Approximate values from a learned model for possibly hypothetical materials (not calculations)

Q: What does ML-r2SCAN meta-GGA give for AgAl(SeO4)2 (space group P-3)?
A: The DOS effective mass md* of the conduction band is 0.50 m₀.